Crystal	Space group	Case	Functional	Remark	Result
Sm₂Y₂ZnB₃Ir₃	No. 191	-	ML-r2SCAN meta-GGA	-	shear modulus 46 GPa
non-crystalline Se₀.₆₆Sb₀.₂₃Ge₀.₁₁	-	-	ML-r2SCAN+rVV10	a learned potential made the glass	mass density 4.8 g/cm³
Rb2HgF6	Fm-3m	-	ML-r2SCAN meta-GGA	-	effective mass of holes 11 m₀
elemental phosphorus	No. 2	substitutional O	ML-r2SCAN+rVV10 with HSE06 band edges	further charges may be stable	charge-state transition level (+/0) referenced to the VBM 0.4 eV
B₃S₈	No. 148	(101̄1) face	ML-RPBE	-	ΔE_S (RPBE) 0.7 eV
La₆Rh₂Pt	No. 71	-	ML-r2SCAN meta-GGA	-	Drude plasma energy ħΩ_p 2.0 eV
face-centered cubic palladium	-	isolated In solute atom	ML-r2SCAN meta-GGA	-	solution energy referenced to the solute's elemental chemical potential -2.0 eV
YRh₆Sn₆	No. 191	-	ML-DFT (PBEsol)	-	electrical resistivity at 300 K 27 μΩ·cm
TlSb15F48	Cm	-	ML-HSE06+D3	-	predicted band gap 5.6 eV
LaScO₃/Ba₀.₅Sr₀.₅Zr₀.₅Ge₀.₅O₃ grown on BiYO₃(001)	-	-	an ML model of a dielectric-dependent hybrid+SOC	this method failed a lab check	valence band step from Ba₀.₅Sr₀.₅Zr₀.₅Ge₀.₅O₃ to LaScO₃ 0.3 eV
BiAs₂O₇	No. 14	-	ML-r2SCAN meta-GGA	-	formation energy per atom -1.2 eV per atom
non-crystalline Al₀.₅₅Si₀.₂₈B₀.₁₇O₁.₆₄	-	-	ML-r2SCAN+rVV10	a learned potential made the glass	mass density 2.6 g/cm³
ZnCd3Te4	P-43m	-	ML-r2SCAN meta-GGA	-	static dielectric constant κ 11
AgCaAlTe₃	No. 8	T = 300 K	ML-r2SCAN+rVV10	-	isotopically pure κ_ph 0.9 W m-1 K-1
Na2ZnGeSe4	I-42m	interstitial H	ML-HSE06 hybrid DFT	further charges may be stable	charge-state transition level (+/0) referenced to the VBM 1.6 eV
RuB₂ in contact with Si(110), with Al segregation	-	-	ML-r2SCAN meta-GGA	-	interface energy 0.8 J m⁻²
Sc₄Ga₃SiPd₈	No. 63	(130) face	ML-RPBE	-	ΔE_H (RPBE) -0.4 eV
V in Ni at 750 K	-	-	ML-r2SCAN meta-GGA	-	Gibbs energy of GB segregation -0.2 eV
La₂₃Se₃₂	No. 1	(100) face	ML-RPBE	-	ΔE_C (RPBE) 3.0 eV
HgCdTe₂(100) [zincblende (110)]/ZnSiO₃(110) heterojunction, coincidence cell 2	-	-	ML-r2SCAN+rVV10 with HSE06 band edges	-	valence band step from ZnSiO₃ to HgCdTe₂ 3.2 eV
MnNiSb₃RuO₁₂	No. 5	-	ML-r2SCAN+U	without LO-TO splitting	ω_max(Γ) 761 cm^-1
Sr3Al2O6	I4/mmm	-	ML-r2SCAN meta-GGA	-	effective mass of holes 1.2 m₀
CeLiS₂	No. 14	-	ML-r2SCAN and PBEsol+U	-	high-frequency relative permittivity 6.5
BaNiO₃(101̄0) covered by AlB₂(101̄2)	-	-	ML-r2SCAN+rVV10 with HSE06 band edges	this method failed a lab check	Schottky barrier height for electrons 0.7 eV
In₅TiN₅	No. 12	interstitial N (Nᵢ) diffusion, path: the easiest	ML-r2SCAN on a learned potential's paths	-	migration energy ΔE_m 1.5 eV
non-crystalline Al₀.₇₆Mg₀.₁₂Ti₀.₁₂Ox	-	-	ML-r2SCAN with HSE06's shift	a learned potential made the glass; this method failed a lab check	predicted Tauc gap 4.4 eV
AgCuAsGeS4	Pc	temperature: 300	ML-r2SCAN meta-GGA	-	lattice contribution to the thermal conductivity at 300 K (directional average, single isotope per element, r2SCAN + BTE) 0.9 W m-1 K-1
CaYCo₂N₂	No. 115	-	ML-HSE06 hybrid DFT	-	predicted band gap 0.0 eV
a-Fe₀.₇₂Ge₀.₂₁P₀.₀₇	-	-	ML-r2SCAN+rVV10	a learned potential made the glass	energy of formation from the elements 0.0 eV per atom
largely disordered RuY gate electrode on a-Al₂O₃	-	-	ML-r2SCAN meta-GGA	a learned potential made the glass	unrelaxed work of adhesion 4.0 J m⁻²
face-centered cubic metallic rhodium	-	isolated Y solute atom	ML-r2SCAN meta-GGA	-	solution energy referenced to the solute's elemental chemical potential -1.1 eV
ditin trisulfide	No. 62	(103) face	ML-r2SCAN meta-GGA	-	surface energy σ 0.2 J m⁻²